Approximate values from a learned model for possibly hypothetical materials (not simulated directly):

We ran ML-r²SCAN+U+rVV10 on trigonal VAs₂O₆ (No. 162) (remark: without LO-TO splitting) and found that its top zone-centre optical mode is 733 cm⁻¹.
We ran ML-DFT (PBEsol) on the (010) surface of TaTi2N3 (Immm) and found that its vacuum work function is 2.91 eV.